Estimates from a network trained on simulations for possibly hypothetical materials

Formula & Symmetry & Case & Method & 100 × τ_4ph⁻¹/τ_total⁻¹ for heat-carrying modes \\
\hline
Ca2MnSi2O7 & P-421m, no. 113 & at a temperature of 300 K & ML-r2SCAN+U & 26 \\
CaHgO2 & R-3m & at 300 K & ML-DFT-r2SCAN & 10 \\
Cs9Ni2H18Rh & P-1 & at 300 K & ML-DFT-r2SCAN & 14 \\
Rb3HoO3 & C2/m, no. 12 & at a temperature of 300 K & ML-DFT-r2SCAN & 14 \\
CsInGeTe4 & P42/mmc & at 300 K & ML-r2SCAN+rVV10 & 13 \\
MgBe2Se3 & Cc, no. 9 & at a temperature of 300 K & ML-DFT-r2SCAN & 6 \\
Hg3CaMnO6 & R-3c, no. 167 & at a temperature of 300 K & ML-r2SCAN+U & 10 \\
GaPTe2Ge2 & P-1, no. 2 & at a temperature of 300 K & ML-r2SCAN+rVV10 & 9 \\